Machine-learning estimates for known or invented materials:

[ML-r2SCAN] IrZn2SmO8 (space group Cmmm): reflectance (dip in reflectance) = 24.9 %
[ML-r2SCAN] Mg5In6Ca (space group Cmmm): interband ε2 (1.5 eV) = 27.9
[ML-r2SCAN+U] ZnCuFrF6 (space group P-1): electron density of states mass = 14.0 m_e
[ML-r2SCAN] Nd3Mg7Ir4 (space group C2/m): states at the Fermi level = 0.412 per eV per atom
[ML-r2SCAN+rVV10] SrCa2Ce4MgAs8 (space group P-1): hole density of states mass = 3.68 m_e
[ML-r2SCAN] Pt3Ni16ZnTi4 (space group R3): wavelength (dip in reflectance) = 533 nm
[ML-r2SCAN+rVV10] Y4PSe2S (space group P2/m): cohesive energy with spin-orbit coupling = 5.76 eV/atom
[ML-r2SCAN] InNi2Ce2 (space group P4/mbm): least unscreened plasma energy over polarisations = 2.32 eV
[ML-r2SCAN] AgFe4Sn6 (space group I-42m): mean sound speed = 2.41 km/s
[ML-r2SCAN] AlPt2Ba2 (space group Immm): elastic constant (C66) = 26.8 GPa
[ML-r2SCAN] TaNd2BiO8 (space group Cmmm): bulk over shear modulus = 2.30
[ML-r2SCAN] Ba3TiO8B2 (space group Pmc21): electron mass (along c) = 5.7 m_e